Cu2SiHgGe6Se6S4 in Pmn2_1, at a temperature of 300 K | ML-r2SCAN+rVV10 | isotopically pure lattice thermal conductivity: 1.11 W/(m K)
N-ended Ta2N(0001) covered by Sc(0001) | ML-r2SCAN+rVV10 (remark: this method failed a lab check) | work of separation: 4.98 J/m²
Zn (zinc) in P6_3/mmc, single palladium impurity atom | ML-DFT (r2SCAN) | heat of solution from its element: -0.82 eV
AuPd2Mg in I4/mmm | ML-DFT (r2SCAN) | formation energy: -0.54 eV/atom
Ni7SbAs2 in I4/mmm | ML-DFT (r2SCAN) | plasma frequency: 4.16 eV
monolayer α-In2Se3 (octahedral In down) on a Sn(100) electrode | ML-r2SCAN+rVV10 with HSE06 band edges (remark: this method failed a lab check) | electron barrier: -0.46 eV
6H-SiC(0001) with a MoB overlayer | ML-DFT (r2SCAN) | interface energy: 2.44 J/m²
Ti-ended Ti2SC(0001) covered by Pb(001) | ML-r2SCAN+rVV10 (remark: this method failed a lab check) | work of separation: 2.66 J/m²